A fitted model's guesses for real and hypothetical materials:

Al0.375Ga0.625N/In0.1875Al0.4375Ga0.375N heterostructure, strained to GaN (0001) / ML-HSE06+SOC (remark: this method failed a lab check) / conduction band offset of In0.1875Al0.4375Ga0.375N with respect to Al0.375Ga0.625N -0.5 eV
In0.25Al0.1875Ga0.5625As/Al0.25Ga0.75As0.4375Sb0.5625 heterostructure, strained to InAs (001) / ML-HSE06+SOC (remark: this method failed a lab check) / conduction band offset of Al0.25Ga0.75As0.4375Sb0.5625 with respect to In0.25Al0.1875Ga0.5625As 0.4 eV